Surrogate-model predictions for real and hypothetical materials (not calculations):

ML-DFT-HSE06 run on Be5Te3Se2 (I-4m2), sodium substitutional on beryllium (Na_Be) (remark: further charges may be stable) finished: ε(0/-1) − E_v = 0.14 eV
ML-r2SCAN with HSE06 band edges run on Si (001) with a Cr overlayer (remark: this method failed a lab check) finished: n-type barrier height = 0.54 eV